Surrogate-model predictions

## polar orthorhombic HfO2, P_Hf substitutional defect as a nearest neighbour of substitutional W on the Hf site
ML-predicted HSE06 results
binding energy of the pair in charge state -1: 0.3 eV

## 4H-SiC (P63mc), nearest-neighbour pair of the Y-on-C substitution and the N-on-C substitution
ML-predicted HSE06 results
remark: shallow levels aren't counted
thermodynamic +2/+1 level above the valence band: 0.99 eV